Approximate values from a learned model for real and hypothetical materials (not calculations)

We ran ML-r2SCAN+rVV10 on amorphous N57In34Y9 oxide (remark: a learned potential made the glass) and found that its formation energy per atom (E$_{form}$) is -1.66 eV per atom.
When Cs$_{4}$AgH$_{2}$Cl (P2/m, #10) is calculated with ML-r2SCAN+rVV10, the effective mass of a hole (m*$_{h}$) is 1.34 m_0.
When BaPb$_{2}$Cu$_{2}$Sc$_{2}$O$_{5}$S$_{2}$ (I4/mmm, #139) is calculated with ML-r²SCAN, the heat of formation is -2.15 eV per atom.
We ran ML-r2SCAN+rVV10 on Zn$_{2}$TiSiN$_{4}$ (Pmn2$_{1}$, #31) and found that its G-modulus is 84 GPa.